Estimates, from a fitted model

# ML-estimated a lattice parameter [Å]; ML-estimated heat conductivity [W/mK]; ML-estimated thermal expansion coefficient [10⁻⁶/K]
cubic Cs2KScF6 (Fm-3m, No. 225) = 9.0, 1.15, 28.0
R-3m BaLi2Cd2Ge2 = 4.57, 4.13, 19.9
Pm-3n GaSe4Pd3 = 6.8, 5.5, 11.0
cubic K2NaNbCl6 (Fm-3m, No. 225) = 10.8, 0.95, 30.2
hexagonal Hf5Ga2.31Sn0.69 (P63/mcm, No. 193) = 8.3, 6.2, 9.8
rhombohedral Pb1.95Rh3.06Ir0.01Pt0.0031Co0.0069S1.97 (R-3m, No. 166) = 6.20, 5.4, 13.4
cubic Te0.97As0.03 (Fm-3m, No. 225) = 6.8, 3.21, 23.6
tetragonal ScGa3GePt (I4/mmm, No. 139) = 5.67, 12.9, 13.0
cubic bismuth antimonide (BiSb) (Fm-3m, No. 225) = 4.68, 12.2, 12.7
tetragonal Ni0.33Co1.67B (I4/mcm, No. 140) = 5.94, 20.5, 11.8
rhombohedral magnesium indium telluride (MgIn2Te4) (R-3m, No. 166) = 4.65, 1.74, 10.6
cubic FeV2Al (Fm-3m, No. 225) = 5.51, 21.7, 10.8
tetragonal ClNaO24Se8V4 (I4, No. 79) = 11.5, 1.55, 18.2
rhombohedral BaLi2Ca2Si2 (R-3m, No. 166) = 5.22, 1.43, 18.3
rhombohedral yttrium oxybromide (YOBr) (R-3m, No. 166) = 3.72, 4.45, 16.2
cubic CsCaCo2F7 (Fd-3m, No. 227) = 8.4, 1.62, 16.0